At the ML-r2SCAN+rVV10 level, Sr2Pd3Pt (R-3m) shows a cohesive energy per atom of 4.6 eV per atom.
According to ML-r²SCAN, Hf₅Zn₃ (I4/mcm) has a cohesive energy per atom of 4.7 eV per atom.
At the ML-r2SCAN+rVV10 level, TlPaI₂Br₈ (P1̄) shows a cohesive energy per atom of 2.9 eV per atom.
At the ML-r²SCAN level, Tb9Lu3V8C19 (P2) shows a cohesive energy per atom of 6.6 eV per atom.
At the ML-r²SCAN level, Zr6Zn5Sn (Immm) shows a cohesive energy per atom of 4.0 eV per atom.
At the ML-r²SCAN level, La₄Pd₂In₅ (C2/m) shows a cohesive energy per atom of 3.9 eV per atom.
According to ML-r²SCAN, BaLaFe₂O₅ (P4/mmm) has a cohesive energy per atom of 5.8 eV per atom.
At the ML-r2SCAN+rVV10 level, Al₉ThTe₆ (I4/m) shows a cohesive energy per atom of 3.7 eV per atom.
At the ML-r²SCAN level, Mg₂Y (P6/mmm) shows a cohesive energy per atom of 2.6 eV per atom.
At the ML-r²SCAN level, Ta₅Sn₂Si (I4/mcm) shows a cohesive energy per atom of 6.6 eV per atom.
According to ML-r2SCAN+rVV10, Y₃Sc₆Ag₂AuO₃ (I4/mcm) has a cohesive energy per atom of 5.4 eV per atom.
According to ML-r²SCAN, CaBeGeSiN₄ (Pc) has a cohesive energy per atom of 5.2 eV per atom.
According to ML-r²SCAN, LiFe(SO₄)₂ (C2/m) has a cohesive energy per atom of 4.6 eV per atom.
At the ML-r²SCAN level, FeCoZnGa (I4̄2m) shows a cohesive energy per atom of 3.5 eV per atom.
According to ML-r2SCAN+rVV10, C12H20Ca2CuN6O22 (P-1) has a cohesive energy per atom of 4.8 eV per atom.
According to ML-r²SCAN, Ca₂RhMg₃P₄ (P4̄m2) has a cohesive energy per atom of 3.8 eV per atom.
According to ML-r²SCAN, RhPdZnGa (P4mm) has a cohesive energy per atom of 4.1 eV per atom.
At the ML-r²SCAN level, HgZn₁₅Si₈O₄₀ (P1) shows a cohesive energy per atom of 4.5 eV per atom.
According to ML-r²SCAN, Ra₃W₂F₄ (C222₁) has a cohesive energy per atom of 5.1 eV per atom.
At the ML-r²SCAN level, CuAuO2 (P21) shows a cohesive energy per atom of 3.7 eV per atom.
At the ML-r²SCAN level, Sr3Al (P4/mmm) shows a cohesive energy per atom of 2.3 eV per atom.
According to ML-r²SCAN, SrDy(PO₄)₂ (C2/m) has a cohesive energy per atom of 5.9 eV per atom.
According to ML-r²SCAN, SrW₆S₈ (R3̄) has a cohesive energy per atom of 5.7 eV per atom.
According to ML-r2SCAN+rVV10, Ac₂MgScAl₃SiN₈ (P1̄) has a cohesive energy per atom of 5.8 eV per atom.